TiH2 on 3C-SiC(110) by ML-r2SCAN with HSE06 band edges (remark: this method failed a lab check) -> Φ_Bp 1.86 eV
Y4CuHf3 [Pmm2] by ML-r²SCAN (remark: probably metallic, and in good metals electrons carry most of the heat) -> minimum lattice contribution to the thermal conductivity 0.504 W/m-K
Li3PdSc3O8 [C2/m] by ML-r²SCAN -> DOS effective mass m*_DOS (holes) 4.8 mₑ
Ba2Sr2TaInO8 [P-1], vacancy on the In sublattice (VIn), in the growth that favours it most by ML-r2SCAN with HSE06 band edges (remark: further charges may be stable) -> formation energy at the VBM for charge state +2 1.97 eV